Surrogate-model predictions

compound; theory; remark; work per unit area to separate the interface into two free surfaces [J/m^2]
TiSi2 (010) (Cmcm) on a SrZn2As2 (0001) substrate; ML-predicted r2SCAN+rVV10; this method failed a lab check: work of separation; 2.05
YMg (110) on a LiB3O5 (100) substrate; ML-predicted r2SCAN+rVV10; this method failed a lab check: work of separation; 1.24
Ni3B (010) on a FeRh (110) substrate; ML-predicted r2SCAN+rVV10; -; 4.68
Ti8Se3 (001) on a ZrPtGe (001) substrate; ML-predicted r2SCAN+rVV10; -; 3.2
PtF4 (100) on a LaOCl (001) substrate; ML-predicted r2SCAN+rVV10; -; 1.03
ScPt (111) on a Sr (10-11) substrate; ML-predicted r2SCAN+rVV10; -; 2.24
Hf (10-11) on a Ta2Ni (110) substrate; ML-predicted r2SCAN+rVV10; -; 4.41
PtS (001) on a ZnP2 (001) substrate; ML-predicted r2SCAN+rVV10; -; 1.06
Pt (100) on a MoP (0001) substrate; ML-predicted r2SCAN+rVV10; -; 5.89
P63/mmc MnAs(10-10) on C2/c Cu6Sn5(001); ML-predicted r2SCAN+rVV10; -; 1.71
Ag (111) on a ZrMo2 (111) substrate; ML-predicted r2SCAN+rVV10; -; 3
HfB2 (10-11) on a RuTe2 (111) substrate; ML-predicted r2SCAN+rVV10; this method failed a lab check: work of separation; 1.97
P6322 BaAl2O4(0001) on P312 SrGeTeO6(0001); ML-predicted r2SCAN+rVV10; -; 1.43
Co2B (101) on a MgCl2 (0001) substrate; ML-predicted r2SCAN+rVV10; this method failed a lab check: work of separation; 0.38
TaC (100) on an AgInO2 (01-12) substrate; ML-predicted r2SCAN+rVV10; this method failed a lab check: work of separation; 2.14
P4/nmm LaCuOSe(100) on Cmc21 Rb2S3(110); ML-predicted r2SCAN+rVV10; -; 0.45